ML-r2SCAN predicts that a (100)-oriented surface of ZrCo₂H₄ in Fd3̄m has a γ_surf of 1.57 J m-2.

ML-r2SCAN gives a (112̄3)-oriented surface of Ca₂Pd₆GeB in R3̄m a γ_surf of 1.23 J m-2.

ML-r2SCAN gives the (001) surface of TmSc4Ag5 in P4/mmm a γ_surf of 1.33 J m-2.

ML-r2SCAN gives a (101̄2)-oriented surface of MgCdScAlS₅ in P3m1 a γ_surf of 0.56 J m-2.

ML-r2SCAN gives a (110)-oriented surface of SrMg₂ in Fd3̄m a γ_surf of 0.69 J m-2.

ML-r2SCAN gives the (110) surface of Hf6Zr3N in Cmc21 a γ_surf of 1.99 J m-2.

ML-r2SCAN gives a (110)-oriented surface of RbNa₂VO₄ in I4̄2m a γ_surf of 0.49 J m-2.

ML-PBEsol gives a (101̄1)-oriented surface of BaTh₁₀MgP₁₂ in P6₃/mmc a γ_surf of 1.21 J m-2.